A fitted model's guesses:

Calculations on NbC(100)/single-layer ZrS₂ with ML-r2SCAN+rVV10 with HSE06 band edges (remark: this method failed a lab check) yield an electron Schottky barrier of 0.31 eV.
Calculations on Tl(10-10)/single-layer SnS with ML-r2SCAN+rVV10 with HSE06 band edges (remark: this method failed a lab check) yield an electron Schottky barrier of 0.66 eV.
Calculations on Bi(01-12)/single-layer SnS with ML-r2SCAN+rVV10 with HSE06 band edges (remark: this method failed a lab check) yield an electron Schottky barrier of 1.01 eV.
With ML-r2SCAN+rVV10 with HSE06 band edges, we obtain for Ti(10-11)/single-layer SnO (remark: this method failed a lab check) an electron Schottky barrier of 1.73 eV.
Calculations on monolayer TiS3 on NbSe2 with ML-r2SCAN+rVV10 with HSE06 band edges (remark: this method failed a lab check) yield an electron Schottky barrier of 0.85 eV.
Calculations on HfSiS/single-layer arsenene with ML-r2SCAN+rVV10 with HSE06 band edges (remark: this method failed a lab check) yield an electron Schottky barrier of 1.19 eV.
With ML-r2SCAN+rVV10 with HSE06 band edges, we obtain for Td-WTe₂/single-layer WSSe (S side down) (remark: this method failed a lab check) an electron Schottky barrier of 0.59 eV.
Calculations on TaC(100)/single-layer Sb₂Te₃ with ML-r2SCAN+rVV10 with HSE06 band edges (remark: this method failed a lab check) yield an electron Schottky barrier of -0.39 eV.
Calculations on Bi(01-12)/single-layer h-BN with ML-r2SCAN+rVV10 with HSE06 band edges (remark: this method failed a lab check) yield an electron Schottky barrier of 2.90 eV.
With ML-r2SCAN+rVV10 with HSE06 band edges, we obtain for monolayer Sb2Te3 on NiTe2 (remark: this method failed a lab check) an electron Schottky barrier of 0.04 eV.
Calculations on monolayer GeS on PtTe2 with ML-r2SCAN+rVV10 with HSE06 band edges (remark: this method failed a lab check) yield an electron Schottky barrier of 1.18 eV.
Calculations on monolayer phosphorene on Ru(10-11) with ML-r2SCAN+rVV10 with HSE06 band edges (remark: this method failed a lab check) yield an electron Schottky barrier of 0.55 eV.
Calculations on monolayer MoSe2 on Bi(01-12) with ML-r2SCAN+rVV10 with HSE06 band edges (remark: this method failed a lab check) yield an electron Schottky barrier of 0.55 eV.
With ML-r2SCAN+rVV10 with HSE06 band edges, we obtain for Cu(100)/single-layer HfSe₂ (remark: this method failed a lab check) an electron Schottky barrier of 0.20 eV.
With ML-r2SCAN+rVV10 with HSE06 band edges, we obtain for PdTe₂/single-layer GaSe (remark: this method failed a lab check) an electron Schottky barrier of 1.32 eV.
Calculations on Ag(111)/single-layer PtSe₂ with ML-r2SCAN+rVV10 with HSE06 band edges (remark: this method failed a lab check) yield an electron Schottky barrier of 0.73 eV.
Calculations on monolayer SnO on RuAl(110) with ML-r2SCAN+rVV10 with HSE06 band edges (remark: this method failed a lab check) yield an electron Schottky barrier of 1.87 eV.
Calculations on MoSi₂(110)/single-layer BiOBr with ML-r2SCAN+rVV10 with HSE06 band edges (remark: this method failed a lab check) yield an electron Schottky barrier of -0.59 eV.
Calculations on Ag(111)/single-layer MoSe₂ with ML-r2SCAN+rVV10 with HSE06 band edges (remark: this method failed a lab check) yield an electron Schottky barrier of 0.46 eV.
Calculations on Bi(01-12)/single-layer phosphorene with ML-r2SCAN+rVV10 with HSE06 band edges (remark: this method failed a lab check) yield an electron Schottky barrier of 0.48 eV.
With ML-r2SCAN+rVV10 with HSE06 band edges, we obtain for TiSe₂/single-layer phosphorene (remark: this method failed a lab check) an electron Schottky barrier of 1.27 eV.
Calculations on CuZn(110)/single-layer ZrNCl with ML-r2SCAN+rVV10 with HSE06 band edges (remark: this method failed a lab check) yield an electron Schottky barrier of 0.26 eV.
With ML-r2SCAN+rVV10 with HSE06 band edges, we obtain for As(0001)/single-layer BiOI (remark: this method failed a lab check) an electron Schottky barrier of -0.18 eV.
With ML-r2SCAN+rVV10 with HSE06 band edges, we obtain for monolayer α-In2Se3 (tetrahedral In down) on Ti3C2Cl2 (remark: this method failed a lab check) an electron Schottky barrier of 0.59 eV.